Values estimated by a neural network for materials that may not exist.

indium-silver-tellurium glass (55 at.% In, 16 at.% Ag and 29 at.% Te) | ML-r²SCAN+rVV10 (remark: a learned potential made the glass) | formation energy: -0.1 eV atom⁻¹
antimony-tellurium-selenium glass (8 at.% Sb, 49 at.% Te and 43 at.% Se) | ML-r²SCAN+rVV10 (remark: a learned potential made the glass) | formation energy: 0.1 eV atom⁻¹